Properties predicted by machine learning for materials that may not exist (not calculations)

At the ML-r²SCAN level, Mn2Co3Mg (#65) shows an imaginary dielectric function ε2(633 nm) of 18.
At the ML-r²SCAN level, Y2NiCu3 (Pmm2) shows an imaginary dielectric function ε2(633 nm) of 14.
At the ML-r²SCAN level, La3Ag4 (#63) shows an imaginary dielectric function ε2(633 nm) of 13.
At the ML-r²SCAN level, W4Zn2C (#227) shows an imaginary dielectric function ε2(633 nm) of 26.
At the ML-r²SCAN level, Ti2MoIr3 (#123) shows an imaginary dielectric function ε2(633 nm) of 34.
According to ML-r2SCAN+rVV10, Sb3Se2 (#12) has an imaginary dielectric function ε2(633 nm) of 29.
At the ML-r²SCAN level, Au4PtSc2Sn (#123) shows an imaginary dielectric function ε2(633 nm) of 17.
At the ML-r²SCAN level, Be2AlSi2 (#164) shows an imaginary dielectric function ε2(633 nm) of 18.
According to ML-r²SCAN, La7As2Sn3 (#65) has an imaginary dielectric function ε2(633 nm) of 15.
According to ML-r²SCAN, Ca2Mg2Cr (#15) has an imaginary dielectric function ε2(633 nm) of 11.
According to ML-r²SCAN, Ti3Fe59Ni10 (#191) has an imaginary dielectric function ε2(633 nm) of 24.
According to ML-r²SCAN, Sr2Pd4Zn3In (#115) has an imaginary dielectric function ε2(633 nm) of 12.
According to ML-r²SCAN, Zr4C2Te (#194) has an imaginary dielectric function ε2(633 nm) of 14.
According to ML-r2SCAN+rVV10, Pr2Ga3C2S5 (#215) has an imaginary dielectric function ε2(633 nm) of 2.
According to ML-r²SCAN, TaRh3SiB (#63) has an imaginary dielectric function ε2(633 nm) of 22.
According to ML-r²SCAN, Sr2La4Al12Ni3Ir3 (#166) has an imaginary dielectric function ε2(633 nm) of 19.